Estimated by a model fitted to DFT

ML-predicted r2SCAN+rVV10 run on PtSi(101) grown on Y5Ge3(0001) finished: work of separation = 3.09 J/m²
ML-predicted r2SCAN+rVV10 run on Ta2Ni(101) grown on monoclinic Ga2O3(100) (remark: this method failed a lab check: work of separation) finished: work of separation = 1.9 J/m²
ML-predicted r2SCAN+rVV10 run on Pm-3m FeCo(110) on I4mm Pb2ZrTiO6(110) [perovskite (100)] (remark: this method failed a lab check: work of separation) finished: work of separation = 1.59 J/m²
ML-predicted r2SCAN+rVV10 run on I4/mmm NbGa3(101) on Pmn21 Cu2MgSiS4(010) (remark: this method failed a lab check: work of separation) finished: work of separation = 1.06 J/m²
ML-predicted r2SCAN+rVV10 run on CoSi(110) grown on Ba2In2O5(100) (remark: this method failed a lab check: work of separation) finished: work of separation = 2.87 J/m²
ML-predicted r2SCAN+rVV10 run on I4/mcm CuAl2(211) on F-43m CdS(110) (remark: this method failed a lab check: work of separation) finished: work of separation = 1.01 J/m²
ML-predicted r2SCAN+rVV10 run on YPd3(100) grown on ScRh3(111) finished: work of separation = 3.56 J/m²
ML-predicted r2SCAN+rVV10 run on I41/amd ScVO4(100) on I4/mmm Pr2O2Te(101) finished: work of separation = 0.76 J/m²